Approximate values from a learned model for materials that may not exist (not simulated directly):

rhombohedral Nb14Zn3NiC9 (R-3m, #166) | ML-DFT-r2SCAN | predicted band gap: 0.00 eV